Estimates, from a fitted model

For each compound: ML-estimated modulus of elasticity [gigapascals]; ML-estimated Debye temperature [K]
Si0.1Ge0.9C1.017Au0.015 | 320, 690
Gd0.1Nb0.9N | 400, 550
FeMoAs2 | 200, 370
SrPr2Fe2O7 | 190, 450
HfIr2 | 330, 290
Nd6Mn23 | 100, 280
Fm-3m HfMoNbNGdC5 | 360, 550
Fe2WB4 | 420, 670
GdN6 | 55, 300
Ti6AlGe0.75Si0.25N4 | 310, 690
Ta0.57Fe0.43 | 260, 340
P63/mmc Ca0.4Eu0.6GeCd | 72, 220
HfNbZrTiSnO5 | 190, 390
HfN0.0384C0.9216 | 450, 570
Co2FeAs | 160, 360
AlCo6SiC4 | 270, 560